Rough figures, taken from calculations and perturbed at random

monoclinic HfO2, single Sr atom replacing Hf and the C_O substitutional defect on neighbouring sites by approximate HSE06 -> complex binding energy, C_O(-2) + Sr_Hf(-2) → C_O–Sr_Hf(-4) -2.05 eV